# ML estimates for materials that may not exist

Within ML-r2SCAN+rVV10, amorphous Sb18Ge5Fe77 (remark: a learned potential made the glass) is found to have a material density of 7.64 g/cm^3.
The Mn_Mg defect in MgMo2O7 (magnesium dimolybdate) in P2_1 (in the growth that favours it most) was studied in ML-r2SCAN with HSE06 band edges (remark: further charges may be stable), where its defect formation energy with EF halfway between the VBM and CBM equals 0.03 eV.
Within ML-r2SCAN+rVV10, Bi (0001) on top of B-terminated aluminium diboride-structured VB2 (0001) (remark: this method failed a lab check) is found to have an interfacial work of separation of 1.02 J/m2.
La2ScRuS6 in P21/c was studied in ML-r2SCAN+U and HSE06, where its electronic part of the relative permittivity (εel) equals 8.2.
Within ML-r2SCAN+rVV10 with HSE06 band edges, hexagonal Ru (0001) deposited on cubic YNiBi (110) (remark: this method failed a lab check) is found to have an n-type Schottky barrier of 0.08 eV.
Within ML-PBE0, ordered Cd3.75Zn0.25OF6 in Cm is found to have an estimated E_gap of 3.80 eV.
Within ML-r2SCAN+rVV10, the (210) surface of Sc2Ni2Ba in P4/mbm is found to have a workfunction of 2.71 eV.
Hf(SeO4)2 in Pnma was studied in ML-HSE, where its estimated E_gap equals 5.41 eV.
Within ML-r2SCAN+rVV10, Cu3TaTe3Se in R3m (remark: without LO-TO splitting) is found to have a maximum zone-center phonon frequency (no LO-TO splitting) of 270 1/cm.
Within ML-r²SCAN, Mn2Pd3S6 in Pmma is found to have a formation energy per atom of -0.61 eV/atom.
BaTa2Ge2 in P2_1/m was studied in ML-r2SCAN+rVV10, where its plasma frequency ωp equals 2.49 eV.
Zr7MoN8 in Fm-3m was studied in ML-r²SCAN, where its plasma frequency ωp equals 5.18 eV.
Within ML-r2SCAN+rVV10, NiP4F12 in I-43m is found to have a formation energy per atom of -2.35 eV/atom.
Within ML-HSE, the (101) surface of Ba2MnAs2 in Ibam (from the bulk band edges) is found to have an ionization potential (IP) of 3.17 eV.
Au(001) on YTaO4(010) (M′-fergusonite structure) was studied in ML-r2SCAN+rVV10 with HSE06 band edges, where its n-type Schottky barrier equals 1.76 eV.
Within ML-r²SCAN, Sc4Ni2RuGa in R-3m is found to have a compression modulus of 115 GPa.
Co2BrClO in R-3 was studied in ML-r2SCAN+rVV10, where its estimated E_gap equals 1.23 eV.
Within ML-DD-RSH-CAM, the H_i defect in ordered W0.5Mo0.5S2 in Amm2 (remark: further charges may be stable) is found to have a (0/-1) defect level above the top of the valence band of 1.27 eV.
Within ML-r²SCAN, Ca12Si4Sn3S21 in P1 is found to have an ε∞ (r2SCAN) of 5.93.
Within ML-r2SCAN+rVV10, the (101) surface of NbVO5 in P4/n is found to have an ionization potential (IP) of 8.60 eV.
a (011)-oriented ordered ErSbSe0.5S4.5 surface in Amm2 (from the bulk band edges) was studied in ML-r2SCAN+rVV10 (remark: 4f levels left out), where its ionization potential (IP) equals 5.81 eV.
Cu alloyed with Li (T = 450 K) was studied in ML-r²SCAN, where its segregation free energy at grain boundaries (ΔF_seg) equals -0.26 eV.
Within ML-r²SCAN, LiSb3O4Br2 in Amm2 is found to have a me* of 0.50 m_e.
Within an ML model of the study of adsorption in HSE06 (starting from r2SCAN+U's structures), a (010)-oriented MnAuSe2 surface in Ibam is found to have a ΔE_ads(NH3) at the HSE06 level of -0.67 eV.